{"formula": "Ga4Sb3As", "sg": "Pmn21", "xc": "ML-HSE", "optical dielectric constant": 13.1}
{"formula": "HgAlSbTe", "sg": "R3m", "xc": "ML-HSE", "optical dielectric constant": 10.8}